ML-r2SCAN+rVV10 with HSE06 band edges gives the orthorhombic Ni2Si(100)/GaSe(0001) (P63/mmc) interface, fit 2 (remark: this method failed a lab check) an electron barrier height of 0.46 eV.

ML-r2SCAN+rVV10 predicts that a (102) slab of NaLi2Ba4AgB4S12 (P21, no. 4) has a surface energy γ of 0.53 J m-2.

ML-r2SCAN+rVV10 gives the (0001) surface of TlCu3S2 (P-3m1) (from the bulk band edges) an IP of 4.32 eV.

ML-PBEsol+SOC predicts that Sn3BiAs4 (Cm, no. 8) has a bulk resistivity at room temperature of 32.9 μΩ cm.

ML-r2SCAN predicts that Rb2AgTaS4 (P1) has an electronic contribution to the dielectric constant from r2SCAN of 3.87.

ML-r2SCAN with HSE06's shift predicts that amorphous W0.58La0.42O0.63N1.16 (remark: a learned potential made the glass; this method failed a lab check) has a predicted band gap energy by the Tauc method of 3.07 eV.

ML-r2SCAN predicts that HgZnIn2Ga2Sn2As2P6 (P1, no. 1) has an electronic contribution to the dielectric constant from r2SCAN of 11.6.

ML-r2SCAN with HSE06 band edges gives ZrCu5 on Ge(111) (remark: this method failed a lab check) an electron barrier height of 0.41 eV.

ML-r2SCAN gives Sr2CaMo3O6F12 (P1, no. 1) a bulk modulus B of 39.2 GPa.

ML-r2SCAN gives Sn4P3 (R-3m, no. 166) a bulk resistivity at room temperature of 20.3 μΩ cm.

ML-r2SCAN gives La2YMg2 (P31, no. 144) a ΔHf of -0.06 eV atom⁻¹.

ML-r2SCAN gives a (010) slab of La3CoC4 (C2/m, no. 12) a surface energy γ of 1.04 J m-2.

ML-PBE0 gives RhTbO3 (P21/m, no. 11) a static εr of 13.7.

ML-r2SCAN+rVV10 with HSE06 band edges predicts that hexagonal CrSi2(10-10) deposited on hexagonal MoS2(0001), fit 2 has a valence band discontinuity ΔEv (positive if higher in CrSi2) of 0.62 eV.

ML-DD-RSH-CAM gives interstitial H in Tm5ScN6 (C2/m) (remark: further charges may be stable; 4f levels left out) a trap level Et − Ev (+1/0) of 1.08 eV.

ML-HSE06 gives a (110) slab of YTaF8 (Pn-3, no. 201) (from the bulk band edges) an IP of 12.06 eV.

ML-r2SCAN gives MgZnSiO4 (Pnma) a conduction-band effective mass of 0.40 m0.

ML-r2SCAN predicts that B solute in Al at 700 K has a ΔG_seg at grain boundaries of -0.78 eV.

ML-r2SCAN predicts that ErZnSn2 (P4/nmm, no. 129) has a bulk modulus B of 68 GPa.

ML-r2SCAN with HSE06 band edges gives Sr vacancy in Sr2Ga4BS9 (Cccm) (in the growth that favours it most) (remark: further charges may be stable) an energy of defect formation with the Fermi level at the gap centre of 0.74 eV.

ML-HSE06 gives KInSi2O6 (C2/c, no. 15) a clamped-ion dielectric permittivity ε(∞) of 2.80.

ML-r2SCAN+rVV10 with HSE06 band edges predicts that rhombohedral CdCN2(01-12) deposited on hexagonal GaN(11-20) has a valence band discontinuity ΔEv (positive if higher in CdCN2) of 0.00 eV.

ML-LDA gives a (001) slab of Tl4Si5Ge2 (Amm2, no. 38) a surface energy γ of 0.33 J m-2.

ML-r2SCAN predicts that Sr3CuIrO6 (C2/c, no. 15) (for T = 300 K) has an isotope-pure lattice thermal conductivity (LTC) of 4.5 W/(m K).

ML-r2SCAN predicts that Tutton salt Cs2Zn(SO4)2·6H2O has a conduction-band effective mass of 0.51 m0.

ML-r2SCAN+rVV10 gives amorphous Nb2O5-SrO (molar ratio 62.6:37.4) (remark: a learned potential made the glass) a formation energy of -2.99 eV atom⁻¹.

ML-r2SCAN gives a (001) slab of Na2MnN2 (Ibam, no. 72) a surface energy γ of 0.51 J m-2.

ML-r2SCAN predicts that Y2PdPt4Zn3 (P-4m2, no. 115) has a plasma frequency of 3.74 eV.

ML-r2SCAN with HSE06 band edges gives the AlGaN2(10-10)/Hf3Rh5 interface (remark: this method failed a lab check) an electron barrier height of 1.77 eV.

ML-r2SCAN gives a (1-20) slab of Nb3TaN (P1, no. 1) a surface energy γ of 2.57 J m-2.

ML-r2SCAN+rVV10 gives amorphous P64Nb36 oxynitride with 41% N (remark: a learned potential made the glass) a formation energy of -1.85 eV atom⁻¹.

ML-r2SCAN gives amorphous In55Zn33Ga12 oxide (remark: a learned potential made the glass) a static relative permittivity εr of 14.8.